Values estimated by a neural network (not first-principles results):

Formula  Symmetry  Case  Method  Remark  Result
hexagonal CZr  P6̄m2, hexagonal  -  ML-DFT-r2SCAN  -  heat of formation -0.7 eV per atom
(TeO₂)₀.₅₇(BaO)₀.₃₈(TiO₂)₀.₀₅ glass  -  -  ML-r2SCAN+rVV10  a learned potential made the glass  Young's modulus E 34 GPa
ZrO₂ with a crystalline W₃Ir overlayer, with 4.5 O/nm² at the interface  -  -  ML-DFT-r2SCAN  a learned potential made the glass; this method failed a lab check  effective work function 4.5 eV
monoclinic MgP₄  P2₁/c, monoclinic  -  ML-DFT-r2SCAN  -  low-frequency dielectric constant 12
monoclinic Sn₅Te₆  C2/m, monoclinic  -  ML-r2SCAN+rVV10  without LO-TO splitting  highest phonon wavenumber at q = 0 (without LO–TO splitting) 135 cm-1
In0.625Al0.375As0.5625P0.4375/In0.5Al0.5As0.25P0.75 on InP(110)  -  -  ML-HSE06 with spin–orbit coupling  this method failed a lab check  conduction band offset of In₀.₅Al₀.₅As₀.₂₅P₀.₇₅ with respect to In₀.₆₂₅Al₀.₃₇₅As₀.₅₆₂₅P₀.₄₃₇₅ 0.2 eV
Tl2Ga2Se3  P-62m  (0001) surface  ML-r2SCAN+rVV10  -  ionization potential (IP) 3.9 eV
rhombohedral Ga₂ScZn₃  R3m, rhombohedral  -  ML-DFT-r2SCAN  -  predicted electronic band gap 0.0 eV
Rb14Sc4O13  P21/c  -  ML-DFT-HSE06  -  predicted electronic band gap 3.5 eV
tetragonal LaO₄W  I4₁/a, tetragonal  -  ML-r2SCAN+U and HSE06  -  clamped-ion dielectric permittivity ε(∞) 4.4
Al₀.₅₉Si₀.₄₁O₁.₃₉N₀.₂₁ glass  -  -  an ML model of a learned potential  -  density 2.7 g/cm³
Ge₂₂As₁₈Se₆₀ glass (at.%)  -  -  ML-r2SCAN with HSE06's shift  a learned potential made the glass; this method failed a lab check  predicted Tauc gap energy ET 1.6 eV
Al2SiS  I-42d  (101) surface, from the bulk band edges  ML-DFT-r2SCAN  -  ionization potential (IP) 5.2 eV
monoclinic AgCuNa₄Sb₂  C2/m, monoclinic  -  ML-r2SCAN+rVV10  -  heat of formation -0.4 eV per atom
Hg₀.₅₆₂₅Zn₀.₃₇₅Mg₀.₀₆₂₅S₀.₆₂₅Se₀.₁₂₅Te₀.₂₅–InAs₀.₇₅Sb₀.₂₅ heterointerface grown on CdSe(001)  -  -  ML-HSE06 with spin–orbit coupling  this method failed a lab check  valence band offset of Hg₀.₅₆₂₅Zn₀.₃₇₅Mg₀.₀₆₂₅S₀.₆₂₅Se₀.₁₂₅Te₀.₂₅ with respect to InAs₀.₇₅Sb₀.₂₅ -0.6 eV
orthorhombic CsS(101) covered by cubic Cu₃VS₄(110)  -  -  ML-r2SCAN+rVV10  this method failed a lab check  ideal work of separation (W_sep) 0.8 J m⁻²
orthorhombic C₈H₅KO₄  Pca2₁, orthorhombic  -  ML-DFT-HSE06  -  predicted electronic band gap 4.5 eV
tetragonal CuGaSe₂(110) covered by cubic CdSe(110)  -  -  ML-r2SCAN+rVV10  this method failed a lab check  ideal work of separation (W_sep) 0.5 J m⁻²
monolayer BiOCl on Co(0001)  -  -  ML-r2SCAN+rVV10  -  unrelaxed separation energy per unit area 0.5 J m⁻²
monoclinic La₄Se₆Te₉Y₆  C2/m, monoclinic  F replacing Te (F_Te)  ML-DFT-HSE06  further charges may be stable  (1+/0) CTL above the VBM 1.5 eV
Cr(110) in contact with corundum-type Ga₂O₃(112̄0)  -  -  ML-r2SCAN+rVV10 with HSE06 band edges  -  barrier height ΦBn 0.3 eV
Ga(010) in contact with Pb-terminated PbTiO₃(100)  -  -  ML-r2SCAN+rVV10 with HSE06 band edges  -  barrier height ΦBn 1.4 eV
SrZrO₃–K₀.₅Na₀.₅SbO₃ heterointerface grown on LaAl₀.₅Ga₀.₅O₃(001)  -  -  an ML model of a dielectric-dependent hybrid with spin–orbit coupling  this method failed a lab check  valence band offset of SrZrO₃ with respect to K₀.₅Na₀.₅SbO₃ 0.5 eV
LiLaTe4  P4/nbm  at 300 K  ML-r2SCAN+rVV10  -  lattice thermal conductivity κ_pure of isotopically pure material 1.6 W/m-K